Estimates from a network trained on simulations

Ba2 O5 Y2 in C2/m, substitutional Mg impurity at the Y site (Mg_Y); ML-DD-RSH-CAM (remark: further charges may be stable); transition level above valence band (+1/0): 1.53 eV
ordered AlAs0.875P0.125 in F-43m, native P interstitial (P_i); ML-r²SCAN with HSE06 band edges (remark: further charges may be stable); transition level above valence band (+1/0): 0.83 eV
Ca1 Dy1 Rb1 Se3 in P2_1/m, antisite Se on the Ca sublattice (Se_Ca); ML-r²SCAN with HSE06 band edges (remark: further charges may be stable; 4f levels left out); transition level above valence band (+1/0): 0.61 eV
Er3CuSnS7 in P63, Ge on Er's site; ML-HSE06 (remark: further charges may be stable; 4f levels left out); transition level above valence band (+1/0): 0.43 eV
Cs3 I6 Ra3 S4 Tl1 in C2/c, substitutional O impurity at the I site (O_I); ML-r²SCAN+rVV10 with HSE06 band edges (remark: further charges may be stable); transition level above valence band (+1/0): 0.78 eV
Ag1 Al1 Cd2 Se4 in I-42m, antisite Cd on the Al sublattice (Cd_Al); ML-HSE06 (remark: further charges may be stable); transition level above valence band (+1/0): 0.01 eV
O7 Pb1 Ti3 in P2_1/m, interstitial H atom (H_i); ML-DD-RSH-CAM (remark: further charges may be stable); transition level above valence band (+1/0): 3.31 eV
copper indium selenide in I-42d, interstitial H atom (H_i); ML-HSE06 (remark: further charges may be stable); transition level above valence band (+1/0): 0.80 eV
TlUO3F in P21/m, F vacancy; ML-HSE06 (remark: further charges may be stable); transition level above valence band (+1/0): 2.07 eV
Ca2ZnN2 in I4/mmm, Zn on N's site; ML-r²SCAN with HSE06 band edges (remark: further charges may be stable); transition level above valence band (+1/0): 1.18 eV
In1 S6 Sc3 in C2/c, antisite S on the Sc sublattice (S_Sc); ML-HSE06 (remark: further charges may be stable); transition level above valence band (+1/0): 0.97 eV
vanadia in Cmcm, substitutional Mo impurity at the vanadium site (Mo_V); ML-HSE06 (remark: further charges may be stable); transition level above valence band (+1/0): 2.82 eV
MgTi2O2(PO4)2 in P21/c, Cl on O's site; ML-HSE06 (remark: further charges may be stable); transition level above valence band (+1/0): 3.68 eV
O4 Pb1 Zn2 in Cm, interstitial H atom (H_i); ML-DD-RSH-CAM (remark: further charges may be stable); transition level above valence band (+1/0): 2.45 eV
Li2 Mo3 Te4 in P-1, native Te interstitial (Te_i); ML-HSE06 (remark: further charges may be stable); transition level above valence band (+1/0): 0.36 eV
O5 Sr1 Ti2 in Pnma, substitutional La impurity at the Ti site (La_Ti); ML-HSE06 (remark: further charges may be stable); transition level above valence band (+1/0): 1.06 eV
mercuric sulfide in P3_221, substitutional La impurity at the Hg site (La_Hg); ML-r²SCAN+rVV10 with HSE06 band edges (remark: further charges may be stable); transition level above valence band (+1/0): 2.03 eV
ZnSc2O4 in Fd-3m, In on Zn's site; ML-r²SCAN with HSE06 band edges (remark: further charges may be stable); transition level above valence band (+1/0): 4.70 eV
Ba1 Ga1 H1 Sn1 in P3m1, substitutional La impurity at the Ba site (La_Ba); ML-r²SCAN with HSE06 band edges (remark: further charges may be stable); transition level above valence band (+1/0): 0.81 eV
zinc silicon diphosphide in I-42d, antisite Si on the Zn sublattice (Si_Zn); ML-HSE06 (remark: further charges may be stable); transition level above valence band (+1/0): 1.76 eV
chalcopyrite MgGeSb2, substitutional Rh impurity at the Mg site (Rh_Mg); ML-r²SCAN+rVV10 with HSE06 band edges (remark: further charges may be stable); transition level above valence band (+1/0): 0.13 eV
silver metatitanate in P2_12_12_1, native Ag interstitial (Ag_i); ML-HSE06 (remark: further charges may be stable); transition level above valence band (+1/0): 2.15 eV
O8 Pt3 Sr2 in R-3m, substitutional F impurity at the O site (F_O); ML-DD-RSH-CAM (remark: further charges may be stable); transition level above valence band (+1/0): 1.70 eV
Zn2SnO4 in P4122, Cl on O's site; ML-HSE06 (remark: further charges may be stable); transition level above valence band (+1/0): 3.27 eV